Estimates, from a fitted model

# ML-estimated energy of formation [eV/atom]; ML-estimated bulk modulus [GPa]
Sr0.92Mg0.08SO4 is -2.49 63
CeOF [P4/nmm, No. 129] is -4.14 114
P2N is -0.04 45.8
HfRu3 is -0.34 237
TaNi2Ge is -0.40 197
VCl5 is -1.08 9.5
Ir2Se3 is -0.37 133
NaCrSO is -1.70 90
BaMnBi2O6 is -1.88 81
VSi3F17 is -3.17 14.4
LiFeF4 is -2.77 61
Bi2C3Se2Br2Cl12 is -0.49 12.9
KRbBr2 is -2.03 14.4
EuNi3 is -0.24 111
Y2Zn6P4O19 is -2.63 93
HfNb2 is -0.05 140